# Estimates from a network trained on simulations for possibly hypothetical materials (not first-principles results)

ML-r²SCAN+rVV10 with HSE06 band edges gives Cmc21 Cs2Se3(010) on Amm2 BaTiO3(100) a VBM of the film relative to the substrate of 1.97 eV.
ML-r²SCAN+rVV10 gives amorphous Ge13Te66S21 (remark: a learned potential made the glass) an E of 18.7 GPa.